ML estimates for real and hypothetical materials.

Calculations on the GaSb(001)/TaRh3 interface with ML-DFT-r2SCAN yield an energy per unit interface area of 0.61 J m⁻².